At the ML-r2SCAN+rVV10 level, CsCuThTe3 (Cmcm) shows an effective hole mass of 0.80 m0.

According to ML-r2SCAN, Cu₃In₂(VO₄)₄ (C2/m) has an effective hole mass of 10.4 m0.

At the ML-r2SCAN+rVV10 level, Mg2CdTeSe2 (P63mc) shows an effective hole mass of 0.95 m0.

At the ML-r2SCAN+rVV10 level, C₅Cl₈AgBrN₂ (C2/c) shows an effective hole mass of 6.2 m0.

According to ML-r2SCAN+U, manganese(III) oxychloride (C2/m) has an effective hole mass of 2.67 m0.

According to ML-r2SCAN+U+rVV10, MgMn₄Fe₂O₁₂ (R32) has an effective hole mass of 5.9 m0.

According to ML-r2SCAN+rVV10, Sr₂₃Sn₄VO₃₂ (Cmmm) has an effective hole mass of 28.1 m0.

At the ML-r2SCAN level, AgScPbS₃ (Pnma) shows an effective hole mass of 0.96 m0.